amorphous iron-tungsten-niobium-zirconium (67 at.% Fe, 19 at.% W, 7 at.% Nb and 7 at.% Zr) | ML-r2SCAN (remark: a learned potential made the glass; the modulus is about 15% above a fully relaxed glass's) | Young's modulus 146 GPa
amorphous nickel-silicon (74 at.% Ni and 26 at.% Si) | ML-r2SCAN (remark: a learned potential made the glass; the modulus is about 15% above a fully relaxed glass's) | Young's modulus 130 GPa
amorphous cobalt-scandium-tellurium (65 at.% Co, 10 at.% Sc and 25 at.% Te) | ML-r2SCAN (remark: a learned potential made the glass; the modulus is about 15% above a fully relaxed glass's) | Young's modulus 75 GPa
amorphous Nb24.5In5.7O69.8 | ML-r²SCAN+rVV10 (remark: a learned potential made the glass) | Young's modulus 71 GPa
amorphous Nb23.8Zr5.6O70.6 | ML-r²SCAN+rVV10 (remark: a learned potential made the glass) | Young's modulus 76 GPa
amorphous zirconium-titanium-magnesium-nitrogen (49 at.% Zr, 24 at.% Ti, 15 at.% Mg and 12 at.% N) | ML-r2SCAN (remark: a learned potential made the glass; the modulus is about 15% above a fully relaxed glass's) | Young's modulus 86 GPa
amorphous germanium-selenium-sulfur (22 at.% Ge, 36 at.% Se and 42 at.% S) | ML-r²SCAN+rVV10 (remark: a learned potential made the glass) | Young's modulus 12.1 GPa
amorphous Si73Mg27 oxynitride with 39% N | ML-r²SCAN+rVV10 (remark: a learned potential made the glass) | Young's modulus 139 GPa
amorphous Sb9Ga49Te42 | ML-r²SCAN+rVV10 (remark: a learned potential made the glass) | Young's modulus 41.4 GPa
amorphous C54Si37H9 at 2.384 g/cm³ | ML-r²SCAN+rVV10 (remark: a learned potential made the glass) | Young's modulus 209 GPa
amorphous Al19.1Mg12.6Si9O59.3 | ML-r²SCAN+rVV10 (remark: a learned potential made the glass) | Young's modulus 118 GPa
amorphous cobalt-titanium-boron (69 at.% Co, 20 at.% Ti and 11 at.% B) | ML-r2SCAN (remark: a learned potential made the glass; the modulus is about 15% above a fully relaxed glass's) | Young's modulus 159 GPa
amorphous La17.5B11Hf9.5O61.9 | ML-r²SCAN+rVV10 (remark: a learned potential made the glass) | Young's modulus 87 GPa
amorphous P69Hf17B14 oxide | ML-r²SCAN+rVV10 (remark: a learned potential made the glass) | Young's modulus 58 GPa
amorphous Zr54Hf31Ti15 oxide | ML-r²SCAN+rVV10 (remark: a learned potential made the glass) | Young's modulus 140 GPa
amorphous tin-lead-antimony (74 at.% Sn, 20 at.% Pb and 6 at.% Sb) | ML-r²SCAN+rVV10 (remark: a learned potential made the glass) | Young's modulus 38.8 GPa